Machine-learning estimates:

With ML-r2SCAN with HSE06's shift, we obtain for amorphous 53TiO2-47ZrO2 (mol%) (remark: a learned potential made the glass; this method failed a lab check) an estimated Tauc gap of 4.19 eV.
Calculations on GaAs0.625Sb0.375/MgS on GaAs(001) with ML-HSE06+SOC (remark: this method failed a lab check) yield a hole barrier from the first layer into the second of 2.54 eV.
Calculations on Mo9Zn17HfLa7Ca3(001) (P4/mmm) with ML-DFT-r2SCAN yield a work function of 2.60 eV.
With ML-DFT-r2SCAN, we obtain for a PtIn2/CdS (0001) Schottky junction an interface energy of 0.65 J/m².
With ML-r2SCAN+rVV10 with HSE06 band edges, we obtain for a Fm-3m Au (111)/P-3m1 CaZn2As2 (10-11) stack (remark: this method failed a lab check) an electron barrier of 1.05 eV.
Calculations on IrNiNb2(110) (P4/mmm) with ML-r2SCAN+rVV10 yield a work function of 4.43 eV.
With ML-DFT-HSE06, we obtain for KB2Br7 (P2_1/c) an estimated band gap of 5.43 eV.
Calculations on AgCrFeCo (F-43m) with ML-DFT-r2SCAN yield an estimated band gap of 0.00 eV.